Approximate values from a learned model for known or invented materials.

[ML-r2SCAN+rVV10] (SeH4)2PtCl6 in Pnna: hole eff. mass = 3.9 m_e
[ML-r2SCAN+rVV10] KSc2F7 in Cmmm: hole eff. mass = 6.1 m_e
[ML-r2SCAN+rVV10] Ba3SrCa2Te6 in C2/m: hole eff. mass = 0.64 m_e
[ML-r2SCAN] TlNaTiF6 in Pbcm: hole eff. mass = 2.84 m_e
[ML-r2SCAN+rVV10] La3Rh3Pb6Br28Cl2 in C2: hole eff. mass = 6.3 m_e
[ML-r2SCAN+U] Sr2NiSbO6 in I4/m: hole eff. mass = 0.99 m_e
[ML-r2SCAN] Na4InSbO6 in C2: hole eff. mass = 8.8 m_e
[ML-r2SCAN+rVV10] Ag2PbGeSe4 in I222: hole eff. mass = 0.33 m_e